## orthorhombic Cr3SiB4 (space group Pmmm)
ML-r²SCAN results
plasma frequency: 2.46 eV

## monoclinic Ca2BiAlO6 (space group P21)
ML-r2SCAN+rVV10 results
mh*: 4.2 m_0

## interface of AgNbO3 with LaAlxLu1−xO3 (x = 0.75) grown on KTaO3(001)
an ML model of a dielectric-dependent hybrid + spin-orbit coupling results
remark: this method failed a lab check
band offset VBM(AgNbO3) − VBM(LaAl0.75Lu0.25O3): 0.54 eV

## interface of CaZrO3 with KSbO3 grown on KTaO3(001)
an ML model of a dielectric-dependent hybrid + spin-orbit coupling results
remark: this method failed a lab check
band offset VBM(CaZrO3) − VBM(KSbO3): -0.01 eV

## tetragonal CaLu8Hf6Mg3O28(111) surface (space group P4/mmm), from the bulk band edges
ML-r²SCAN results
valence band maximum below the vacuum level: 5.83 eV

## rhombohedral Sn6IrO12 (space group R-3), tin vacancy migration, ion charge: 3, path: the easiest
ML-HSE06 on a learned potential's paths results
migration barrier Em: 1.92 eV

## trigonal Pd4Zn7Au (space group P-3m1)
ML-r²SCAN results
estimated electronic band gap: 0.00 eV

## InAs(111)A contacted by TaP(101)
ML-r2SCAN+rVV10 with HSE06 band edges results
remark: this method failed a lab check
barrier height ΦBn: -0.16 eV